1. Ba6PtS5 in C2/m, no. 12: ML-r2SCAN+rVV10 direction-averaged phonon thermal conductivity of the isotopically pure crystal at 300 K from the Boltzmann transport equation with r2SCAN 4 W/mK
2. amorphous lanthanum silicon strontium boron oxynitride (La0.39Si0.24Sr0.19B0.18O0.61N0.61): ML-r2SCAN+rVV10 (remark: a learned potential made the glass) mass density 4.8 g/cc
3. KBa2PtI3 in C2, (101) surface: ML-r2SCAN ionization potential (IP) 4.5 eV
4. Ra2NiB6O12 in P21, no. 4: ML-HSE06 estimated band-gap energy 5.2 eV
5. (010) BaGdCoO3 surface in Cmcm, no. 63, from the bulk band edges: ML-HSE06 ionization potential (IP) 2.4 eV
6. Pt3Sn (111) on top of TaSi2 (11−21) (C40 type): ML-r2SCAN+rVV10 (remark: this method failed a lab check) W_sep 3.6 J/m²
7. P63/mmc ScAl3C3(0001) on P212121 BaGeO3(001): ML-r2SCAN+rVV10 with HSE06 band edges valence band offset (ScAl3C3 relative to BaGeO3) 5.2 eV
8. amorphous SiO2/HfO2 with an oxide layer of 75% Pm and 25% Nd: ML-r2SCAN (remark: a learned potential made the glass; this method failed a lab check; the HfO2 is largely crystalline) V_th shift -0.56 V
9. BiScO3/BaZrO3 heterostructure, (001) orientation, at the in-plane lattice constant of Sr0.5Ca0.5ZrO3: an ML model of a dielectric-dependent hybrid + SOC (remark: this method failed a lab check) conduction band offset (BaZrO3 relative to BiScO3) 0.8 eV
10. (10-14) Nd2V2O2Te3 surface in R-3m, no. 166: ML-r2SCAN specific surface energy 0.6 J/m²
11. InWO3 in P-1: ML-HSE06 estimated band-gap energy 0.2 eV
12. CdBeO2 in P41212, no. 92: ML-r2SCAN estimated band-gap energy 1.9 eV
13. Si1−xGex (x = 0.875)/GaAs1−xPx (x = 0.25) heterostructure, (001) orientation, at the in-plane lattice constant of GaAs: ML-HSE06 + SOC (remark: this method failed a lab check) conduction band offset (GaAs0.75P0.25 relative to Si0.125Ge0.875) 0.1 eV
14. BaCaAgBi in F-43m, no. 216, carriers: electrons: ML-HSE06 with spin-orbit coupling where it matters, over all directions effective mass of electrons 0.15 m0
15. Sn2Ta2O9 in C2/c, no. 15, Zn_i: an ML model of the study of a defect (r2SCAN, against HSE06's band edges) (remark: further charges may be stable) E_f(defect) at E_F = (E_V + E_C)/2 for the most favorable chemical potentials -0.8 eV
16. Cs2Np2SnSe6 in C2/m, Sn vacancy: ML-DD-RSH-CAM (remark: further charges may be stable) E(1-/0) - E_VBM 0.6 eV